LuHf2ZrN5 (P2_12_12_1) by ML-r²SCAN → Young's modulus of elasticity 304 GPa
Hf10Te10PtS2 (Pmmn) by ML-r2SCAN+rVV10 → Young's modulus of elasticity 92 GPa
NiGaAlO4 (Imma) by ML-r2SCAN+U → Young's modulus of elasticity 277 GPa
Lu5Te6 (C2/m) by ML-r2SCAN+rVV10 → Young's modulus of elasticity 86 GPa